Values estimated by a neural network for real and hypothetical materials (not simulated directly):

niobium diselenide (0001) on Rb2P3 (011) by ML-r²SCAN+rVV10 (remark: this method failed a lab check) => W_sep 0.58 J m⁻²
argon (100) on platinum silicide (100) by ML-r²SCAN+rVV10 (remark: this method failed a lab check) => W_sep 0.19 J m⁻²
Cmc21 BaMgF4(010) on Fm-3m SrTe(100) by ML-r²SCAN+rVV10 (remark: this method failed a lab check) => W_sep 0.45 J m⁻²
cadmium telluride (110) on barium stannate (110) by ML-r²SCAN+rVV10 (remark: this method failed a lab check) => W_sep 0.78 J m⁻²
tantalum disilicide (10-10) on rubidium chloride (100), lattice match 2 by ML-r²SCAN+rVV10 (remark: this method failed a lab check) => W_sep 0.64 J m⁻²
Cmcm CsCuO(100) on R-3m AgInO2(01-12) by ML-r²SCAN+rVV10 (remark: this method failed a lab check) => W_sep 0.79 J m⁻²
Ta2Te3 (20-1) on lead (110) by ML-r²SCAN+rVV10 (remark: this method failed a lab check) => W_sep 0.51 J m⁻²
P41212 MgAs4(101) on P-4m2 InGaAs2(001) [zincblende (100)] by ML-r²SCAN+rVV10 (remark: this method failed a lab check) => W_sep 0.83 J m⁻²
bismuth oxychloride (001) on ruthenium diboride (001) by ML-r²SCAN+rVV10 (remark: this method failed a lab check) => W_sep 0.76 J m⁻²
GeAsSe (001) on manganese phosphorus trisulfide (001) by ML-r²SCAN+rVV10 (remark: this method failed a lab check) => W_sep 0.22 J m⁻²
I4/m Nb5Se4(110) on I4/mmm Ba3In2O6(001) by ML-r²SCAN+rVV10 (remark: this method failed a lab check) => W_sep 0.96 J m⁻²
tantalum dioxide (100) on beryllium aluminate (101), lattice match 2 by ML-r²SCAN+rVV10 (remark: this method failed a lab check) => W_sep 1.89 J m⁻²
pentaniobium trisilicide (100) on CaMg2Bi2 (01-11), lattice match 3 by ML-r²SCAN+rVV10 (remark: this method failed a lab check) => W_sep 1.85 J m⁻²
indium antimonide (100) on BaCu2O2 (001) by ML-r²SCAN+rVV10 (remark: this method failed a lab check) => W_sep 1.14 J m⁻²
P63/mmc NiSb(10-11) on Fm-3m RbCl(100) by ML-r²SCAN+rVV10 (remark: this method failed a lab check) => W_sep 0.51 J m⁻²
AgCu2PS4 (010) on tin dioxide (100) by ML-r²SCAN+rVV10 (remark: this method failed a lab check) => W_sep 0.48 J m⁻²
sodium telluride (110) on BST50 (100) [perovskite (110)] by ML-r²SCAN+rVV10 (remark: this method failed a lab check) => W_sep 0.76 J m⁻²
strontium oxide (100) on tetragonal germanium dioxide (100) by ML-r²SCAN+rVV10 (remark: this method failed a lab check) => W_sep 0.46 J m⁻²
P63/mmc NiAs(10-10) on R-3m NaTlO2(10-14) by ML-r²SCAN+rVV10 (remark: this method failed a lab check) => W_sep 0.83 J m⁻²
Cmcm ZrSi2(010) on Im-3m W(110) by ML-r²SCAN+rVV10 (remark: this method failed a lab check) => W_sep 5.06 J m⁻²
tantalum nitride (10-10) [P-6m2] on silica (101) [P4_12_12], lattice match 2 by ML-r²SCAN+rVV10 (remark: this method failed a lab check) => W_sep 1.88 J m⁻²
MgPd (110) on antimony trisulfide (100) by ML-r²SCAN+rVV10 (remark: this method failed a lab check) => W_sep 1.04 J m⁻²
Hf5Te4 (100) on Th3Sb4 (110) by ML-r²SCAN+rVV10 (remark: this method failed a lab check) => W_sep 0.91 J m⁻²
F-43m InAs(110) on F-43m GaP(100), fit 2 by ML-r²SCAN+rVV10 (remark: this method failed a lab check) => W_sep 1.19 J m⁻²